{"compound": "Ba4OF6", "space_group": "P63mc", "method": "ML-DFT-r2SCAN", "electron band mass [m_0]": 0.59}
{"compound": "melt-quenched amorphous arsenic-antimony-selenium (8 at.% As, 29 at.% Sb and 63 at.% Se)", "method": "ML-r2SCAN+rVV10", "remark": "a learned potential made the glass", "formation energy [eV atom⁻¹]": -0.13}
{"compound": "NiAl(110)–1L-TiS₃ interface", "method": "ML-r2SCAN+rVV10", "work of separation without relaxation [J/m2]": 1.10}
{"compound": "melt-quenched amorphous Al-Hf-Nb-O (cation ratio Al:Hf:Nb = 65:24:11)", "method": "ML-r2SCAN+rVV10", "remark": "a learned potential made the glass", "formation energy [eV atom⁻¹]": -3.31}